Estimates from a network trained on simulations.

ML-r²SCAN run on Br in Ti at 550 K finished: free energy of solute segregation to grain boundaries = -0.55 eV
ML-r²SCAN run on Ir-doped Ni at 500 K finished: free energy of solute segregation to grain boundaries = -0.21 eV
ML-r²SCAN run on Os in Ta at 550 K finished: free energy of solute segregation to grain boundaries = -0.38 eV
ML-r²SCAN run on Cl-doped Ti at 700 K finished: free energy of solute segregation to grain boundaries = -0.37 eV
ML-r²SCAN run on Tc-doped W at 700 K finished: free energy of solute segregation to grain boundaries = -0.61 eV
ML-r²SCAN run on Sb in Cu at 850 K finished: free energy of solute segregation to grain boundaries = -0.71 eV
ML-r²SCAN run on O in Pd at 500 K finished: free energy of solute segregation to grain boundaries = -0.58 eV
ML-r²SCAN run on Ti-doped Co at 600 K finished: free energy of solute segregation to grain boundaries = -0.36 eV
ML-r²SCAN run on Li-doped Co at 650 K finished: free energy of solute segregation to grain boundaries = -0.24 eV
ML-r²SCAN run on Fe in Mo at 900 K finished: free energy of solute segregation to grain boundaries = -0.60 eV
ML-r²SCAN run on Y-doped Al at 500 K finished: free energy of solute segregation to grain boundaries = -0.94 eV
ML-r²SCAN run on Ta-doped Ti at 800 K finished: free energy of solute segregation to grain boundaries = -0.21 eV
ML-r²SCAN run on Ni-doped Mo at 750 K finished: free energy of solute segregation to grain boundaries = -1.20 eV
ML-r²SCAN run on Se-doped Rh at 600 K finished: free energy of solute segregation to grain boundaries = -1.11 eV
ML-r²SCAN run on In-doped Pd at 500 K finished: free energy of solute segregation to grain boundaries = -0.12 eV
ML-r²SCAN run on H in Pt at 600 K finished: free energy of solute segregation to grain boundaries = -0.14 eV